Estimated by a model fitted to DFT

Compound & Space group & Case & Theory & Result \\
\hline
h-BN & P6$_3$/mmc & K–vacancy defect pair (K$_{i}$–V$_{N}$) & ML-HSE06 hybrid DFT & pair binding energy ((V$_{N}$-K$_{i}$) (q = -1) formed from V$_{N}$ (q = -1) + K$_{i}$ (q = 0), isolated defects minus complex) 2.97 eV \\
cubic BAs & F$\bar{4}$3m & As–Sc defect pair (As$_{i}$–Sc$_{B}$) & ML-estimated HSE06 hybrid DFT & pair binding energy ((Sc$_{B}$-As$_{i}$) (q = 0) formed from Sc$_{B}$ (q = 0) + As$_{i}$ (q = 0), isolated defects minus complex) 0.43 eV \\
rutile SnO2 & P42/mnm & W on Sn's site next to interstitial K & ML-HSE06 hybrid DFT & pair binding energy (E$_F$ at the CBM, isolated defects minus complex) 0.16 eV \\
Ge & - & Li–P defect pair (Li$_{i}$–P$_{Ge}$) & ML-HSE06 hybrid DFT & pair binding energy (neutral pair from neutral constituents, isolated defects minus complex) 0.02 eV \\